These calculated values have been blurred a little, so none is exact

{"compound": "bixbyite In2O3", "system": "complex of substitutional Hf on the In site and substitutional C on the O site at nearest-neighbour separation", "method": "approximate HSE06", "remark": "C_O–Hf_In(+2) has rearranged away from the named sites", "position of the +2/0 level above the VBM [eV]": 2.38}
{"compound": "silicon", "system": "P on Si's site next to a vacancy of Si", "method": "approximate HSE06", "ε(0/-1) − E_V [eV]": 0.98}
{"compound": "zinc-blende GaAs", "space_group": "F-43m", "system": "In_Ga-V_As pair", "method": "approximate HSE06", "(-1/-2) level measured from the valence band maximum [eV]": 1}
{"compound": "Hf0.5Zr0.5O2 in hafnia's polar orthorhombic form, with Hf and Zr in alternate (001) planes", "system": "extra, interstitial H atom beside La substituting for Hf", "method": "approximate HSE06", "transition level above valence band (0/-2) [eV]": 3.57}
{"compound": "monoclinic HfO2", "system": "Ti_Hf-F_i complex", "method": "approximate HSE06", "remark": "the host may rearrange around Ti_Hf–F_i(0); Ti_Hf–F_i can rearrange into a lower defect", "ε(0/-1) above the valence band maximum [eV]": 1.62}
{"compound": "α-Al2O3", "system": "Ge_Al substitutional defect paired with a single C atom replacing Al at nearest-neighbour distance", "method": "approximate HSE06", "remark": "C_Al–Ge_Al(-2) has rearranged away from the named sites; the host may rearrange around C_Al–Ge_Al(-2)", "E(0/-2) − E_VBM [eV]": 5.16}
{"compound": "monoclinic ZrO2", "system": "Sr substituting for Zr paired with the Ga_Zr substitutional defect at nearest-neighbour distance", "method": "approximate HSE06", "remark": "the host may rearrange around Ga_Zr–Sr_Zr(0); the host may rearrange around Ga_Zr–Sr_Zr(-1)", "thermodynamic 0/-1 level above the valence band [eV]": 0.45}
{"compound": "wurtzite AlN", "system": "one C atom in place of a host N atom immediately neighbouring Mg substituting for Al", "method": "approximate HSE06", "remark": "C_N–Mg_Al(+5) can rearrange into a lower defect; C_N–Mg_Al(+5) may not be converged; C_N–Mg_Al(+4) can rearrange into a lower defect; C_N–Mg_Al(+4) may not be converged", "+5/+4 level relative to the VBM [eV]": -0.02}
{"compound": "4H-SiC", "system": "Sc_Si-Si_C pair", "method": "approximate HSE06", "remark": "Sc_Si–Si_C(+4) may not be converged", "transition level above valence band (+4/+3) [eV]": 1.15}
{"compound": "diamond", "system": "N in place of one C atom", "method": "approximate HSE06", "transition level above valence band (+1/0) [eV]": 3.59}
{"compound": "bixbyite Y2O3", "system": "Al in place of one Y atom next to Si at an Y site", "method": "approximate HSE06", "thermodynamic charge transition level (+1/-1) from the valence band [eV]": 4.76}
{"compound": "β-Ga2O3", "space_group": "C2/m", "system": "Zn at a Ga site beside a Sn_Ga substitution", "method": "approximate HSE06", "ε(+1/0) − E_V [eV]": 0.03}
{"compound": "beta-Si3N4", "system": "C replacing a N atom next to substitutional Si on the N sublattice", "method": "approximate HSE06", "remark": "the host may rearrange around C_N–Si_N(+2)", "ε(+2/0) above the valence band maximum [eV]": 1.05}
{"compound": "wurtzite GaN", "system": "S atom occupying a N site paired with a Sn atom occupying a Ga site", "method": "approximate HSE06", "remark": "at or just beyond a band edge in HSE06", "+1/0 thermodynamic level (from VBM) [eV]": 4}
{"compound": "alpha-quartz SiO2", "space_group": "P3221", "system": "S_O-Sn_Si pair", "method": "approximate HSE06", "remark": "the host may rearrange around S_O–Sn_Si(-1)", "ε(0/-1) above the valence band maximum [eV]": 5.97}
{"compound": "rutile GeO2", "space_group": "P42/mnm", "system": "Si occupying one Ge site in the first coordination shell of the V_Ge defect", "method": "approximate HSE06", "remark": "Si_Ge–v_Ge(+2) can rearrange into a lower defect; the host may rearrange around Si_Ge–v_Ge(0); Si_Ge–v_Ge can rearrange into a lower defect", "+2/0 charge-state transition energy above the VBM [eV]": 0.14}
{"compound": "germanium", "system": "C_Ge-Li_i complex", "method": "approximate HSE06", "remark": "the host may rearrange around C_Ge–Li_i(-1); at or just beyond a band edge in HSE06", "transition level above valence band (+1/-1) [eV]": 0.57}
{"compound": "rock-salt MgO", "system": "1NN complex of the H interstitial with Ti occupying one Mg site", "method": "approximate HSE06", "0/-1 level relative to the VBM [eV]": 5.54}